Surrogate-model predictions

{"formula": "SiC", "case": "interstitial Nb atom in charge state 0, 4H", "xc": "ML-estimated r2SCAN", "kinetic barrier to long-range diffusion [eV]": 2.3}
{"formula": "ferroelectric orthorhombic HfO2", "case": "substitutional Si on the O site as a nearest neighbour of Cd at a site normally held by Hf", "xc": "ML-estimated HSE06", "stabilization energy of the pair in Cd_Hf(-2) + Si_O(-1) → Cd_Hf–Si_O(-3) [eV]": 0.27}